AgBaInSr (Amm2); ML-DFT-r2SCAN; ħω_p (intraband, unscreened) 3.08 eV
(N2H5)4(As4O12) (P-1); ML-r²SCAN+rVV10; conduction-band density-of-states effective mass 0.57 m0